# Machine-learning estimates for known or invented materials (not calculations)

We ran ML-r2SCAN on AlRhO<sub>3</sub> (aluminum rhodium oxide) in C2/m, No. 12 and found that its clamped-ion permittivity ε<sub>∞</sub> computed with the r2SCAN functional is 5.30.